Machine-learning estimates for materials that may not exist (not calculations):

## Hg2NaBr(100) surface (Cmcm)
ML-r²SCAN+rVV10 results
surface formation energy: 0.31 J/m²

## SrPt5Si12 (C2/m)
ML-r2SCAN meta-GGA results
plasma frequency: 2.41 eV

## BiCuO2(10-11) surface (P6_3/mmc), from the bulk band edges
ML-HSE06 hybrid DFT results
ionization potential (IP): 4.58 eV

## Fe3B5O12 (Ia-3d)
ML-r2SCAN meta-GGA results
isotopically pure average lattice thermal conductivity at 300 K (r2SCAN, BTE): 4.6 W/(m K)

## Ni host with La solute at T = 600 K
ML-r2SCAN meta-GGA results
ΔG_seg at grain boundaries: -2.20 eV

## Ca12LaSc7Te4O20 (P1), diffusion of interstitial Ca, ion charge: 2, path: the easiest
ML-HSE06 on a learned potential's paths results
migration energy ΔEm: 0.80 eV

## Bi3LaS6 (R-3), (21-34) surface, from the bulk band edges
ML-r²SCAN+rVV10 results
ionization potential (IP): 5.54 eV

## Ca2O3 (Pa-3)
ML-r2SCAN meta-GGA results
bulk elastic modulus: 100 GPa

## β-Ga2O3(100) with a Nb3Ga overlayer
ML-r²SCAN with HSE06 band edges results
remark: this method failed a lab check
ΦBn: 0.32 eV

## SrAgPoCl (I4/mcm)
ML-r2SCAN meta-GGA results
hole effective mass mh*: 0.52 m0

## Co2N3O3F7 (P1)
ML-r²SCAN+rVV10 results
formation enthalpy: -1.28 eV per atom

## P-3m1 Co2AlSi2(01-11) grown on P-3m1 Ni2In3(10-10)
ML-r²SCAN+rVV10 results
remark: this method failed a lab check
W_sep: 2.51 J/m²

## AlWO4Br (C2/m), at 300 K
ML-r2SCAN meta-GGA results
lattice thermal conductivity κ_pure of isotopically pure material: 2.25 W/(m K)

## amorphous Hf0.76Nb0.13Y0.11Ox
ML-r²SCAN with HSE06's shift results
remark: a learned potential made the glass; this method failed a lab check
predicted Tauc gap: 4.50 eV

## Ti3Rh5 on GaN(000-1)
ML-r2SCAN meta-GGA results
interface energy per unit area: 1.68 J/m²

## ordered Ta0.5Nb0.5CuGa(010) surface (Amm2)
ML-r2SCAN meta-GGA results
WF: 4.62 eV